Estimates, from a fitted model

Columns: ML-estimated band gap [eV]; ML-estimated ΔH_f [eV/atom]; ML-estimated thermal conductivity λ [W/(m K)]
Rb0.12Cs0.88SnI3: 1.3 -1.0 0.340
Sc2K2P2HSe10 (P212121): 1.8 -0.9 1.01
AlCrS3: 1.6 -1.1 2.44
Sn0.86In0.14O2: 3.8 -2.0 25.9
CuVCs2Se4 (Fddd): 1.4 -1.0 0.80
ZrS1.72Te0.28: 1.0 -1.7 3.50
Cd5BaAs4: 0.30 -0.44 1.44
In1.99Cu0.01S2.99: 2.1 -0.74 2.28